Estimated by a model fitted to DFT

When O migration by the interstitial mechanism in SiC (P63mc) (4H, charge +2) is calculated with estimated r2SCAN, the migration barrier is 3.03 eV. When P migration by the vacancy mechanism in Al2O3 (R-3c) (corundum, on O's site, paired with a vacancy of O, charge +3) is calculated with estimated HSE06, the migration barrier is 2.43 eV. When V_B-mediated Sr_B diffusion in boron arsenide (BAs) (F-43m) (zinc-blende, charge state 0) is calculated with estimated HSE06, the migration barrier is 3.74 eV. We ran ML-estimated r2SCAN on interstitial Sb diffusion in scandium oxide (Sc2O3) (Ia-3) (bixbyite, charge state +1) and found that its migration barrier is 1.23 eV. We ran ML-predicted r2SCAN on Br migration by the interstitial mechanism in ZrSiO4 (I41/amd) (zircon-type, charge +3) and found that its migration barrier is 1.07 eV. We ran ML-estimated r2SCAN on Pd migration by the interstitial mechanism in ZnSe (F-43m) (zinc-blende, charge +2) and found that its migration barrier is 0.74 eV. When interstitial Zr diffusion in gallium nitride (GaN) (P63mc) (wurtzite, charge state +4) is calculated with ML-estimated r2SCAN, the migration barrier is 1.69 eV. When interstitial Pt diffusion in zinc sulfide (ZnS) (F-43m) (zinc-blende, charge state +2) is calculated with ML-estimated HSE06, the migration barrier is 0.98 eV. We ran ML-r2SCAN on interstitial Cr diffusion in germanium (Ge) (Fd-3m) (diamond-cubic, charge state +2) and found that its migration barrier is 0.56 eV. When interstitial Na diffusion in yttrium oxide (Y2O3) (Ia-3) (bixbyite, charge state +1) is calculated with estimated r2SCAN, the migration barrier is 1.33 eV. When V_Ga-mediated Re_Ga diffusion in gallium antimonide (GaSb) (F-43m) (zinc-blende, charge state +3) is calculated with ML-estimated r2SCAN, the migration barrier is 1.95 eV. When interstitial Ba diffusion in titanium dioxide (TiO2) (P42/mnm) (rutile, charge state +2) is calculated with ML-estimated r2SCAN, the migration barrier is 1.73 eV.